Machine-learning estimates, not calculations

ML-predicted HSE06 hybrid DFT run on α-Al₂O₃ (space group R3̄c), carbon–tin complex (CO–SnAl) (remark: shallow levels aren't counted) finished: ε(0/-1) − Ev = 4.45 eV
surrogate HSE06 hybrid DFT run on 4H-SiC, boron–indium complex (BSi–InC) (remark: shallow levels aren't counted) finished: ε(0/-1) − Ev = 1.7 eV
ML-predicted HSE06 hybrid DFT run on HfO2 (space group Pca21), Li on Hf's site next to Mg on Hf's site (remark: shallow levels aren't counted) finished: ε(0/-1) − Ev = 1.21 eV
ML-predicted HSE06 hybrid DFT run on Si, sulfur–copper complex (S_Si–Cuᵢ) (remark: shallow levels aren't counted) finished: ε(+1/0) − Ev = 0.83 eV